Approximate values from a learned model for known or invented materials:

ML-r²SCAN+rVV10 run on monoclinic Fr6ZrNbGaS6 [No. 5] finished: crystal density = 5.12 g/cm3
ML-r²SCAN+rVV10 run on rhombohedral Ba2AlAgAs6Ir3 [No. 166] finished: crystal density = 8.55 g/cm3
ML-r²SCAN+rVV10 run on hexagonal ScCoCO [No. 186] finished: crystal density = 5.32 g/cm3
ML-DFT (r2SCAN) run on tetragonal USnP2Pd5 [No. 87] finished: crystal density = 10.1 g/cm3